Estimates from a network trained on simulations for possibly hypothetical materials (not simulated directly)

* Y<sub>2</sub>ScZrO<sub>5</sub>N (01-1) (No. 1): ML-r2SCAN meta-GGA valence band maximum below the vacuum level 4.89 eV
* La<sub>2</sub>FeAlO<sub>6</sub> (10-14) (No. 148): ML-r2SCAN+U valence band maximum below the vacuum level 6.00 eV
* Hf<sub>3</sub>Ni<sub>4</sub>Bi<sub>2</sub>Sb<sub>2</sub> (101) (No. 121): ML-r2SCAN+rVV10 valence band maximum below the vacuum level 4.30 eV
* Sb<sub>2</sub>O<sub>2</sub>ClF (1-11) (No. 2): ML-r2SCAN meta-GGA valence band maximum below the vacuum level 6.68 eV
* SrSiF<sub>6</sub> (01-15) (No. 166): ML-r2SCAN+rVV10 valence band maximum below the vacuum level 9.26 eV
* SrCaGaScO3S (P4/nmm), (102) surface: ML-r2SCAN meta-GGA valence band maximum below the vacuum level 3.04 eV
* Gd<sub>2</sub>ZrO<sub>5</sub> (310) (No. 15): ML-r2SCAN meta-GGA valence band maximum below the vacuum level 5.93 eV
* BaRaLa<sub>4</sub>O<sub>8</sub> (211) (No. 122): ML-r2SCAN+rVV10 valence band maximum below the vacuum level 3.95 eV